A fitted model's guesses for possibly hypothetical materials (not first-principles results):

SrPt₂O₆ in P3̄1m, No. 162 / ML-r2SCAN / modulus of rigidity: 38.6 GPa
Cu₁₄BPPd₇O₂₅ in P4, No. 75 / ML-r2SCAN / modulus of rigidity: 41.9 GPa